Surrogate-model predictions

hexagonal TaSi2(0001) grown on cubic Li(111) by surrogate r²SCAN+rVV10 => work of separation 2.26 J/m²
tetragonal Ba2ZrS4(001) grown on rhombohedral Fe2O3(10-11) by surrogate r²SCAN+rVV10 => work of separation 1.04 J/m²
cubic AuZn(111) grown on tetragonal TaNi2(110) by surrogate r²SCAN+rVV10 => work of separation 3.32 J/m²
Fm-3m ScSe(100) on Fm-3m K2Pt(110) by surrogate r²SCAN+rVV10 (remark: this method failed a lab check: work of separation) => work of separation 0.76 J/m²
orthorhombic Cd2GeAs4(100) grown on rhombohedral KNdS2(0001) by surrogate r²SCAN+rVV10 => work of separation 0.39 J/m²
P63/mmc Ho(10-10) on Pnma IrGe(101) by surrogate r²SCAN+rVV10 => work of separation 3.87 J/m²
orthorhombic KO(010) grown on hexagonal TlInS2(0001) by surrogate r²SCAN+rVV10 => work of separation 0.29 J/m²
cubic Mo(110) grown on orthorhombic W2C(010) by surrogate r²SCAN+rVV10 => work of separation 5.35 J/m²
cubic YPtSb(100) grown on tetragonal BaHBr(001) by surrogate r²SCAN+rVV10 => work of separation 0.8 J/m²
cubic YPt2(110) grown on TaN(10-10) [P-62m] by surrogate r²SCAN+rVV10 => work of separation 3.6 J/m²
tetragonal SrMoO4(001) grown on rhombohedral NdAlO3(01-12) by surrogate r²SCAN+rVV10 => work of separation 1.37 J/m²
tetragonal SrNb4O6(001) grown on cubic KH(100) by surrogate r²SCAN+rVV10 (remark: this method failed a lab check: work of separation) => work of separation 1.65 J/m²
hexagonal Zr5Ge3(0001) grown on rhombohedral Ti5Al2C3(0001) by surrogate r²SCAN+rVV10 => work of separation 3.72 J/m²
P6222 TaGe2(0001) on R-3m Ba3P2O8(0001) by surrogate r²SCAN+rVV10 (remark: this method failed a lab check: work of separation) => work of separation 0.68 J/m²
tetragonal AlInAs2(100) [zincblende (110)] grown on trigonal La2O2Se(01-11) by surrogate r²SCAN+rVV10 => work of separation 0.91 J/m²
hexagonal YSi2(11-20) grown on hexagonal LaCu2(10-11) by surrogate r²SCAN+rVV10 => work of separation 2.1 J/m²
hexagonal Mo2GaC(0001) grown on trigonal Ni2In3(0001) by surrogate r²SCAN+rVV10 => work of separation 3.14 J/m²
tetragonal Ti2N(110) grown on orthorhombic La3TaO7(110) by surrogate r²SCAN+rVV10 (remark: this method failed a lab check: work of separation) => work of separation 2.54 J/m²
I-43d Cu15Si4(110) on Cmce CoGe2(201) by surrogate r²SCAN+rVV10 => work of separation 2.44 J/m²
tetragonal PaAs2(001) grown on tetragonal CoPt(100) by surrogate r²SCAN+rVV10 => work of separation 3.55 J/m²
tetragonal PbClF(001) grown on rhombohedral CuCrO2(1-102) by surrogate r²SCAN+rVV10 => work of separation 0.6 J/m²
Pmmn Cu3Al(021) on R-3c AlF3(10-11) by surrogate r²SCAN+rVV10 (remark: this method failed a lab check: work of separation) => work of separation 0.53 J/m²
tetragonal PdHg(101) grown on rhombohedral KErTe2(10-14) by surrogate r²SCAN+rVV10 (remark: this method failed a lab check: work of separation) => work of separation 0.91 J/m²
tetragonal CuMnAs(100) grown on hexagonal NbSe2(0001) by surrogate r²SCAN+rVV10 => work of separation 1.1 J/m²